Throughout this document, values are a machine-learned model's estimates of what the named functional would produce, not calculations or measurements. Some random noise has been added.

For the pair stabilization energy (energy saved by combining two neutral defects into a neutral complex) of a defect pair in bixbyite Sc2O3 with one Sc atom in an interstitial position next to Te on the O sublattice, ML-predicted HSE06 yields -0.28 eV.
Question: For a single Pt interstitial and Cl at a site normally held by O side by side in Al2O3 (C2/m), what is the pair dissociation energy (energy needed to split the neutral pair into isolated neutral defects) in ML-predicted HSE06? Answer: about 0.1 eV.
We report the ML-predicted HSE06 pair binding energy (energy of the isolated neutral defects minus that of the neutral pair) for a single Sb atom replacing As and the Si-on-As substitution in adjacent positions in the BAs (F-43m) lattice as 0.42 eV.
Question: For Ga occupying one Si site as a nearest neighbour of the Si monovacancy in ZrSiO4, what is the neutral binding energy (referenced to the two isolated neutral defects, positive if pairing is favoured) in ML-predicted HSE06? Answer: -0.2 eV.
Next is a pair of adjacent defects in ZnO comprising an interstitial Mn atom and a single Sb atom replacing O, where ML-predicted HSE06 puts the pair stabilization energy (energy saved by combining two neutral defects into a neutral complex) at 2.1 eV.
We consider a complex of the Cl_Sb substitutional defect and the Nb-on-Ga substitution at nearest-neighbour separation in zinc-blende GaSb, for which the ML-predicted HSE06 pair binding energy (energy of the isolated neutral defects minus that of the neutral pair) is about 0.4 eV.
The ML-predicted HSE06 result for the neutral-pair binding energy of a single Nb atom replacing La and Nb at a site normally held by La side by side in hexagonal La2O3 is -0.1 eV.
Note that the ML-predicted HSE06 pair stabilization energy (energy saved by combining two neutral defects into a neutral complex) for a pair of adjacent defects in ZnS (F-43m) comprising a single Al interstitial and Mo on the Zn sublattice is 2.78 eV.
The ML-predicted HSE06 pair binding strength (energy by which the neutral pair lies below its separate neutral constituents) for Mg occupying one Si site next to a single H interstitial in orthorhombic Si2N2O is 4.83 eV.
Here the binding energy (drop in energy from two distant neutral defects to one neutral pair) for one Pt atom in an interstitial position next to Li at an interstitial site in GaP (F-43m) is given by ML-predicted HSE06 as about 0.7 eV.
For a defect pair in SnO with one C atom in place of a host O atom next to substitutional As on the Sn site, the neutral-state binding energy at the ML-predicted HSE06 level of theory is 1.5 eV.
The ML-predicted HSE06 prediction for the binding energy (drop in energy from two distant neutral defects to one neutral pair) of rutile TiO2 with the O_i defect sitting right next to the Cr_i defect is 3.24 eV.
For a defect pair in hexagonal La2O3 with the Y-on-La substitution next to the C-on-La substitution, we find the ML-predicted HSE06 neutral-state binding energy to be -0.48 eV.
The entry for the nearest-neighbour pair of Bi at a site normally held by S and an extra vanadium atom between lattice sites in bulk 2H-MoS2 records the ML-predicted HSE06 pair binding energy (neutral charge states, negative if unbound) as about 1.00 eV.
